Approximate values from a learned model for materials that may not exist (not simulated directly)

Formula	Functional	Remark	Electron barrier [eV]
O-terminated diamond(110)/Pd3Sn interface	ML-r²SCAN with HSE06 band edges	this method failed a lab check	3.35
LaTe on GaAs(110)	ML-r²SCAN with HSE06 band edges	this method failed a lab check	0.64
InGaP2(110)/Ti3Ga interface	ML-r²SCAN with HSE06 band edges	this method failed a lab check	0.73
6H-SiC(0001)/Y5Ge3 interface	ML-r²SCAN with HSE06 band edges	this method failed a lab check	0.83
IrSn on AlN(10-10)	ML-r²SCAN with HSE06 band edges	this method failed a lab check	3.12
BeTe(110)/YIn3 interface	ML-r²SCAN with HSE06 band edges	this method failed a lab check	1.60
Si(110)/TaAl3 interface	ML-r²SCAN with HSE06 band edges	this method failed a lab check	0.45
VCoSi on β-Ga2O3(001)	ML-r²SCAN with HSE06 band edges	this method failed a lab check	0.26
Si(111)/Mg5Ga2 interface	ML-r²SCAN with HSE06 band edges	this method failed a lab check	0.48
V2AlC on SiGe(001)	ML-r²SCAN with HSE06 band edges	this method failed a lab check	0.61
3C-SiC(001)/W5Si3 interface	ML-r²SCAN with HSE06 band edges	this method failed a lab check	0.49
ZnSe(110)/Ti3Pt5 interface	ML-r²SCAN with HSE06 band edges	this method failed a lab check	0.84